Machine-learning estimates, not calculations

Crystal & Method & Work of interfacial separation [J/m²] \\
\hline
Bi₂GeO₅(110)/AlInN₂(010) [wurtzite (10-10)] & ML-predicted r2SCAN+rVV10 & 1.94 \\
Ta₂N(0001)/TiIr₃(100) & ML-predicted r2SCAN+rVV10 & 7.18 \\